Task: estimate the ML-BEEF-vdW, on RPBE's structures result for the (110) surface of RbSrBiO3 [P213].
Answer: adsorption energy of O by BEEF-vdW 1.85 eV

Task: estimate the ML-r2SCAN+rVV10 result for the (010) surface of Ca6La2TaSb3Au8 [Cmmm].
Answer: work function 3.17 eV

Task: estimate the ML-r2SCAN with HSE06 band edges result for the point defect Se_Zn in cubic Zn4Se3O [P-43m, no. 215] (remark: further charges may be stable).
Answer: transition level above valence band (+1/0) 0.57 eV

Q: What does ML-r2SCAN+D3 give for amorphous Si36Sb4Te30Se30 (remark: a learned potential made the glass)?
A: The predicted gap without tail states is 1.70 eV.

Q: What does ML-r2SCAN give for ErS in contact with ZnO(000-1)?
A: The interface energy is -3.27 J/m².

Task: estimate the ML-r2SCAN+rVV10 result for tetragonal TlNd4Te3 [I4/mmm, no. 139].
Answer: shear modulus 32.1 GPa

Q: What does ML-HSE06 give for CaFeScO4 [P4122]?
A: The electronic permittivity is 3.89.

Q: What does ML-r2SCAN give for Ir5Mg3 [P-421m]?
A: The predicted band gap is 0.00 eV.

Q: What does ML-r2SCAN+rVV10 with HSE06 band edges give for Ir(111) bonded to YF3(010)?
A: The electron barrier is 4.54 eV.

Task: estimate the ML-r2SCAN result for crystalline ZrN/a-ZrO2 (remark: a learned potential made the glass; this method failed a lab check).
Answer: effective work function 3.41 eV

Q: What does ML-r2SCAN+rVV10 give for trigonal EuAg2Se2 [P-3m1, no. 164]?
A: The predicted band gap is 0.00 eV.

Task: estimate the ML model of a dielectric-dependent hybrid with spin–orbit coupling result for β-Al0.5In0.25Ga1.25O3/β-Al0.75In0.25GaO3, strained to β-Al0.75Ga1.25O3 (001) (remark: this method failed a lab check).
Answer: electron barrier from the first layer into the second 0.26 eV

Task: estimate the ML-r2SCAN+rVV10 result for a-As3Se50Te47 (remark: a learned potential made the glass).
Answer: formation energy 0.11 eV/atom

Task: estimate the ML-r2SCAN+rVV10 with HSE06 band edges result for Au(001) bonded to Si-terminated La2SiO5(010).
Answer: electron barrier 3.03 eV

Q: What does ML-r2SCAN give for Yb3GaO [P63/mmc]?
A: The plasma frequency is 1.52 eV.

Q: What does ML-r2SCAN with HSE06 band edges give for Zn on Ga's site in Ga2SiSe [I-42d] (remark: further charges may be stable)?
A: The transition level above valence band (0/-1) is 0.31 eV.

Q: What does ML-HSE06 with spin–orbit coupling give for In0.8125Ga0.1875As/In0.6875Al0.25Ga0.0625As0.9375Sb0.0625, strained to GaAs (001) (remark: this method failed a lab check)?
A: The hole barrier from the first layer into the second is 0.05 eV.

Task: estimate the ML-r2SCAN result for a (10-11) slab of rhombohedral ZrTi6N7 [R-3, no. 148].
Answer: work function 3.21 eV

Task: estimate the ML-GW (G0W0@r2SCAN) result for orthorhombic Rb2As3 [Fmmm, no. 69].
Answer: predicted band gap 1.56 eV

Q: What does ML-r2SCAN+rVV10 with HSE06 band edges give for 1L-BiOI/Zn(0001) (remark: this method failed a lab check)?
A: The electron barrier is -0.33 eV.

Task: estimate the ML-r2SCAN+rVV10 result for Ir(111) bonded to HfC(001) (remark: this method failed a lab check).
Answer: work of separation 3.53 J/m²

Q: What does ML-r2SCAN with HSE06's shift give for amorphous Zr49Nb38Hf13 oxide (remark: a learned potential made the glass; this method failed a lab check)?
A: The predicted Tauc gap is 4.36 eV.

Task: estimate the ML-r2SCAN result for Sr6Mg2Fe3O12 [Iba2].
Answer: shear modulus 61 GPa

Q: What does ML-r2SCAN give for G-phase MnAl12?
A: The bulk modulus is 89 GPa.

Task: estimate the ML-r2SCAN, quasi-harmonic to first order result for hexagonal CrTiNi8Pd2 [P6/mmm, no. 191].
Answer: mean linear thermal expansion at 300 K by r2SCAN 11.2 10⁻⁶/K

Task: estimate the ML-r2SCAN result for Ba2HgMoO6 [I4/m].
Answer: predicted band gap 1.97 eV

Task: estimate the ML-HSE06 result for a (112) slab of tetragonal Ba2CuTeO6 [I4/m, no. 87] (from the bulk band edges).
Answer: ionization potential 7.13 eV

Task: estimate the ML-r2SCAN+rVV10 result for cubic NiInSe [P2_13, no. 198].
Answer: bulk modulus 91 GPa

Q: What does ML-r2SCAN+rVV10 with HSE06 band edges give for monolayer MoS2 on V(100) (remark: this method failed a lab check)?
A: The electron barrier is 1.20 eV.

Task: estimate the ML-GW (G0W0@r2SCAN) result for orthorhombic MgF2 [Pnma, no. 62].
Answer: predicted band gap 11.26 eV

Q: What does ML-r2SCAN give for tetragonal CsCuO [I4/mmm, no. 139] (absolute temperature 300 K)?
A: The isotopically pure lattice thermal conductivity is 1.46 W/(m K).

Q: What does ML-r2SCAN give for PdCu in contact with Si(110)?
A: The interface energy is -1.19 J/m².